Note: every value here is a machine-learned estimate of the named method's result; none was calculated or measured. Some random noise has been added.

As for C at an interstitial site at the Si(111) face beneath a layer of PdCu3 (remark: an idealized interface), the minimum segregation energy (interface minus semiconductor interior, at the most favourable site) with ML-r2SCAN comes out at about -2.5 eV.
For the dopant segregation energy (best interface site relative to the semiconductor interior, negative if the interface is preferred) of one B atom in place of a host Ge atom at the interface that Ge(111) forms with Pd2Ge (remark: an idealized interface), ML-r2SCAN yields about 0.1 eV.
We report the ML-r2SCAN bulk-to-interface segregation energy for N on the Ge sublattice at the boundary between Ge(001) and a film of CuZn (remark: an idealized interface) as about -1.56 eV.
The ML-r2SCAN value of the interfacial segregation energy for an extra Co atom between lattice sites at the plane of contact between TaPd2 (relaxed from COD 1523675) and Ge(110) (remark: an idealized interface) is -2.23 eV.
Entry for substitutional Te on the Ge site at the interface between Zr5Si3 (Mn5Si3 type) and Ge(110) (remark: an idealized interface): ML-r2SCAN interface segregation energy (lowest-energy interface site minus semiconductor bulk site) = -2.4 eV.
The predicted energy of segregation (dopant at the optimal interface site minus dopant in the semiconductor) for substitutional C where Ta2B meets Si(001) (remark: an idealized interface), using ML-r2SCAN, is -0.51 eV.
If you need the interfacial segregation energy for a single Te atom replacing Si at the plane of contact between amorphous Y2O3 and Si(001) (remark: an idealized interface; a learned potential made the glass), ML-r2SCAN gives -0.01 eV.
The interface segregation energy (referenced to the dopant inside the semiconductor, negative if the best interface site attracts it) for the C interstitial placed at the MoAl5 (relaxed from COD 1522874)-on-Si(111) interface (remark: an idealized interface), according to ML-r2SCAN, is about -3.8 eV.
With ML-r2SCAN, the solute segregation energy (energy with the dopant at its preferred interface site less that with it in the semiconductor) for Sn substituting for Si at the junction of Mo and Si(001) (remark: an idealized interface) is about -0.5 eV.
